Machine-learning estimates, not calculations

We ran ML-estimated r²SCAN+rVV10 on a film of HgIn(01-12) on hexagonal MoTe2(0001) (remark: this method failed a lab check: work of separation) and found that its interfacial work of separation is 0.5 J/m^2.
We ran ML-estimated r²SCAN+rVV10 on Pa-3 ZnSe2(110) on P-4m2 HgCdTe2(100) [zincblende (110)] and found that its interfacial work of separation is 0.79 J/m^2.
When P63/m Sr3GaN3(0001) on P21/m PbTi3O7(101) is calculated with ML-estimated r²SCAN+rVV10, the interfacial work of separation is 1.44 J/m^2.
When I4/mmm TiGa3(001) on P63/mmc Ti(0001) is calculated with ML-estimated r²SCAN+rVV10, the interfacial work of separation is 4.18 J/m^2.
When a film of RbErS2(0001) on PtS(100) is calculated with ML-estimated r²SCAN+rVV10, the interfacial work of separation is 0.69 J/m^2.
When a film of Tl(10-11) on AuSn4(010) is calculated with ML-estimated r²SCAN+rVV10, the interfacial work of separation is 0.77 J/m^2.
When Fe(110) on MoSi-ended Mo3Si(001) (A15 structure) is calculated with ML-estimated r²SCAN+rVV10 (remark: this method has passed no lab check, and failed one on pairs that react), the interfacial work of separation is 4.52 J/m^2.
When a film of Pt(111) on CrB4(001) is calculated with ML-estimated r²SCAN+rVV10, the interfacial work of separation is 4.7 J/m^2.
When a film of YCu5(11-21) on RhF3(0001) is calculated with ML-estimated r²SCAN+rVV10 (remark: this method failed a lab check: work of separation), the interfacial work of separation is 4.11 J/m^2.
When a film of Ta2Si(101) on NdCd(100) is calculated with ML-estimated r²SCAN+rVV10, the interfacial work of separation is 2.91 J/m^2.
We ran ML-estimated r²SCAN+rVV10 on Na(110) on ThO2(111) (fluorite structure) (remark: this method failed a lab check: a work of adhesion's change between two substrates) and found that its interfacial work of separation is 0.37 J/m^2.
We ran ML-estimated r²SCAN+rVV10 on a film of Ge(100) on Rb2Se3(110) and found that its interfacial work of separation is 0.69 J/m^2.
We ran ML-estimated r²SCAN+rVV10 on P-3m1 Ti2O(10-10) on P63mc MoN(11-20) and found that its interfacial work of separation is 5.46 J/m^2.
When a film of TiAl3(101) on CaI2(0001) is calculated with ML-estimated r²SCAN+rVV10 (remark: this method failed a lab check: work of separation), the interfacial work of separation is 0.32 J/m^2.
We ran ML-estimated r²SCAN+rVV10 on a film of Cu3Al(021) on hexagonal BN(0001) (remark: this method failed a lab check: work of separation) and found that its interfacial work of separation is 0.47 J/m^2.
We ran ML-estimated r²SCAN+rVV10 on a film of Ba2PCl(10-14) on AgI(100) and found that its interfacial work of separation is 0.72 J/m^2.
When a film of InTe(111) on LuMg(111) is calculated with ML-estimated r²SCAN+rVV10, the interfacial work of separation is 2.74 J/m^2.
We ran ML-estimated r²SCAN+rVV10 on Pmmn Ag3Sn(001) on P21/c Bi2O3(010) (remark: this method failed a lab check: work of separation) and found that its interfacial work of separation is 0.49 J/m^2.
When a film of Sn(101) on In2Ge2O7(010) is calculated with ML-estimated r²SCAN+rVV10 (remark: this method failed a lab check: work of separation), the interfacial work of separation is 1.3 J/m^2.
When Ru(0001) on a Nb2C(0001) (anti-CdI2 type) substrate is calculated with ML-estimated r²SCAN+rVV10 (remark: this method has passed no lab check, and failed one on pairs that react), the interfacial work of separation is 5.84 J/m^2.
We ran ML-estimated r²SCAN+rVV10 on a film of HfSi(001) on CaGeN2(110) (remark: this method failed a lab check: work of separation) and found that its interfacial work of separation is 2.23 J/m^2.
When Li(110) on a GeO2(110) (rutile structure) substrate is calculated with ML-estimated r²SCAN+rVV10 (remark: this method failed a lab check: a work of adhesion's change between two substrates), the interfacial work of separation is 2.36 J/m^2.
We ran ML-estimated r²SCAN+rVV10 on RuAl(110) on a WSi2(101) (molybdenum disilicide type) substrate (remark: this method has passed no lab check, and failed one on pairs that react) and found that its interfacial work of separation is 4.03 J/m^2.
When a film of Cs2PtCl6(110) on La2SiO5(100) is calculated with ML-estimated r²SCAN+rVV10, the interfacial work of separation is 0.39 J/m^2.
We ran ML-estimated r²SCAN+rVV10 on P63/mmc Tm(10-10) on P63/mmc Ti(0001) and found that its interfacial work of separation is 3.01 J/m^2.
We ran ML-estimated r²SCAN+rVV10 on TiAl(101) on an Al-terminated Ta2AlC(0001) (211 MAX type) substrate (remark: this method has passed no lab check, and failed one on pairs that react) and found that its interfacial work of separation is 3.3 J/m^2.
We ran ML-estimated r²SCAN+rVV10 on a film of Ar(100) on Cs2O(0001) and found that its interfacial work of separation is 0.12 J/m^2.
We ran ML-estimated r²SCAN+rVV10 on a film of SrSn(001) on SrZnO2(101) (remark: this method failed a lab check: work of separation) and found that its interfacial work of separation is 1.1 J/m^2.
We ran ML-estimated r²SCAN+rVV10 on a film of YGe3(010) on cubic ZnS(110) (remark: this method failed a lab check: work of separation) and found that its interfacial work of separation is 1.33 J/m^2.
When a film of Ta4N5(001) on Hf2Si(001) is calculated with ML-estimated r²SCAN+rVV10, the interfacial work of separation is 3.97 J/m^2.
We ran ML-estimated r²SCAN+rVV10 on a film of Na(110) on Ba2PdF6(100) (remark: this method failed a lab check: work of separation) and found that its interfacial work of separation is 1.02 J/m^2.
We ran ML-estimated r²SCAN+rVV10 on a film of Ta2C(01-11) on CsO(010) (remark: this method failed a lab check: work of separation) and found that its interfacial work of separation is 1.95 J/m^2.